These calculated values have been blurred a little, so none is exact

At the approximate HSE06 level, a single H interstitial and Sc on the Hf sublattice side by side in HfZrO4 (Pc) (an ordered alloy) shows an energy of the +1/0 transition below the conduction band bottom of 4.93 eV. At the approximate HSE06 level, an Al_Si substitution paired with Ge substituting for Si in 4H-SiC shows a binding energy in the neutral charge state of -0.05 eV. According to approximate r2SCAN, the -1 state of As interstitial in WS2 (bulk 2H) (remark: In r2SCAN a form with the displaced host atom further from the guest, or the host further rearranged, lies up to 0.3 eV below the lowest compact form) has an energy barrier for diffusion (excluding formation) (within the (0 0 1) plane) of 1.03 eV. According to approximate r2SCAN, interstitially diffusing Al carrying total charge +3 in TiO2 (anatase) has a rate-limiting migration barrier (in all three dimensions) of 1.07 eV.